- MnNb₃S₆ [No. 182]: ML-DFT (r2SCAN) colour CIELAB (L*) 68.2
- La₃IrPd₂Sn₃ [No. 164]: ML-DFT (r2SCAN) colour CIELAB (L*) 75.1
- Ca₄Pd₃Ag [No. 123]: ML-DFT (r2SCAN) colour CIELAB (L*) 86.3
- LaY₅In₃ [No. 193]: ML-DFT (r2SCAN) colour CIELAB (L*) 75.6
- La2Rh4In3 [Cmce]: ML-DFT (r2SCAN) colour CIELAB (L*) 77.8
- ordered SrNi₂Sb₀.₅As₁.₅ [No. 1]: ML-DFT (r2SCAN) colour CIELAB (L*) 70.2
- MgNb₄Al₅ [No. 123]: ML-DFT (r2SCAN) colour CIELAB (L*) 78.4
- Nb4MgC2P [P-6m2]: ML-DFT (r2SCAN) colour CIELAB (L*) 75.2